Surrogate-model predictions

α-Al2O3, C_Al-In_Al pair by ML-HSE06 -> stabilization energy of the pair in C_Al(-3) + In_Al(0) → C_Al–In_Al(-3) 0.65 eV
wurtzite GaN, Be_Ga-Ti_Ga pair by ML-HSE06 -> energy released by the reaction Be_Ga(-1) + Ti_Ga(+1) → Be_Ga–Ti_Ga(0) 0.58 eV
beta-Si3N4, single C atom replacing Si adjacent to a single Mg atom replacing Si by ML-predicted HSE06 -> energy gain upon C_Si(+1) + Mg_Si(0) → C_Si–Mg_Si(+1) 1.54 eV
zinc-blende InP, As substituting for P next to Ga on the P sublattice by ML-HSE06 -> binding energy (positive if they attract) (As_P(0) + Ga_P(-2) → As_P–Ga_P(-2)) 0.01 eV
rhombohedral perovskite LaAlO3, Nb_Al-Nb_Al pair by ML-estimated HSE06 -> binding energy (Fermi level at mid-gap) -0.36 eV
α-quartz GeO2 (P3121), Ti at a site normally held by Ge next to the W_Ge substitutional defect by ML-predicted HSE06 -> equilibrium binding energy at the conduction band's bottom 0.21 eV
3C-SiC (F-43m), Cl atom occupying a C site paired with a Na_C substitution by estimated HSE06 -> stabilization energy of the pair in Cl_C(+1) + Na_C(-1) → Cl_C–Na_C(0) 1.63 eV
diamond cubic Si (Fd-3m), substitutional B on the Si site directly beside a single Cl interstitial by ML-estimated HSE06 -> binding energy with pair and constituents neutral 1.84 eV
monoclinic HfO2, substitutional C on the Hf site and Ca substituting for Hf side by side by surrogate HSE06 -> binding energy (positive if they attract) (C_Hf(-4) + Ca_Hf(-2) → C_Hf–Ca_Hf(-6)) -1.1 eV
hexagonal La2O3 (P-3m1), Li occupying one La site next to the O monovacancy by ML-predicted HSE06 -> fixed-charge binding energy for Li_La(-2) + v_O(0) → Li_La–v_O(-2) 0.07 eV
diamond, Be on the C sublattice next to a single Be interstitial by estimated HSE06 -> binding energy (positive if they attract) (Be_C(-2) + Be_i(+1) → Be_C–Be_i(-1)) 3.5 eV
bixbyite In2O3 (Ia-3), substitutional As on the O site and one K atom in an interstitial position side by side by surrogate HSE06 -> binding energy for As_O(+1) + K_i(+1) → As_O–K_i(+2) -0.06 eV
wurtzite AlN, C_N substitutional defect next to the Na_i defect by surrogate HSE06 -> binding energy (attraction positive) for C_N(-1) + Na_i(+1) → C_N–Na_i(0) 0.91 eV
crystalline InGaZnO4, with Ga and Zn ordered in rows, As_Zn-Li_Ga pair by estimated HSE06 -> binding energy of the pair in charge state +1 2.34 eV
HfZrO4 (Pc), Sc at a site normally held by Zr with Be substituting for Zr as its nearest neighbour, an ordered alloy by ML-predicted HSE06 -> charge-neutral pair binding energy 1.12 eV
cubic Sc2O3 (Ia-3), nearest-neighbour pair of one Mn atom in an interstitial position and the Mg-on-Sc substitution by estimated HSE06 -> reaction energy gain for Mg_Sc(-1) + Mn_i(-1) → Mg_Sc–Mn_i(-2) -0.01 eV
monoclinic Ga2O3, 1NN complex of the B_Ga substitutional defect with the V_O defect by ML-HSE06 -> E_B (neutral) 0.08 eV
cuprite Cu2O, single Li atom replacing Cu and K occupying one Cu site side by side by ML-predicted HSE06 -> pair binding energy (K_Cu(0) + Li_Cu(0) → K_Cu–Li_Cu(0)) 0.12 eV
bulk 2H-WS2, Ag at a site normally held by W immediately neighbouring Mg on the W sublattice by ML-HSE06 -> binding energy (positive if they attract) (Ag_W(0) + Mg_W(0) → Ag_W–Mg_W(0)) 1.22 eV
zircon-type HfSiO4, Ga on Si's site next to Lu on Hf's site by ML-predicted HSE06 -> binding energy for Ga_Si(0) + Lu_Hf(-1) → Ga_Si–Lu_Hf(-1) 0.15 eV
CuAu-I ordered InGaAs2 (P-4m2), complex of Na at a Ga site and a N_i interstitial, an ordered alloy by estimated HSE06 -> pair binding energy for a Fermi level at mid-gap 1.05 eV
cubic CaF2, Sr on Ca's site next to Y on Ca's site by ML-estimated HSE06 -> association energy for Sr_Ca(+1) + Y_Ca(+1) → Sr_Ca–Y_Ca(+2) -0.18 eV
bulk 2H-MoS2, extra, interstitial chlorine atom beside strontium at a molybdenum site by ML-estimated HSE06 -> binding energy in the neutral charge state 1.74 eV
antiferrodistortive SrTiO3, Zn_Ti-Zn_Ti complex by ML-predicted HSE06 -> binding energy associated with Zn_Ti(-2) + Zn_Ti(-2) → Zn_Ti–Zn_Ti(-4) -0.27 eV